The ML-estimated lattice constant c of Ni2Fe10La [No. 139] is 5.27 Å (room temperature).
The ML-estimated static relative permittivity of NiP2O6 is 6.2 (room temperature).
The ML-estimated band gap energy of ErFe2CsO5 is 2.2 eV (room temperature).
The ML-estimated band gap energy of Tl2Pd3Br14 is 1.1 eV (room temperature).